Surrogate-model predictions

At the surrogate HSE06 hybrid DFT level, an As_O-Lu_Hf pair in monoclinic HfO2 shows a binding energy (positive if they attract) (As_O(-1) + Lu_Hf(-1) → As_O–Lu_Hf(-2)) of -0.22 eV.
At the estimated HSE06 hybrid DFT level, aluminum replacing carbon paired with vanadium replacing silicon in 4H-SiC shows a binding energy (positive if they attract) (Fermi level at mid-gap) of 1.21 eV.